Machine-learning estimates, not calculations

When Cmcm BaPd(010) on I4/mcm Hf2Si(211) is calculated with ML-predicted r2SCAN+rVV10, the ideal work of separation is 1.7 J/m^2.
When Ni3N (11-21) (P6322) on a MgB2 (10-10) (P6/mmm) substrate is calculated with ML-predicted r2SCAN+rVV10, the ideal work of separation is 4.2 J/m^2.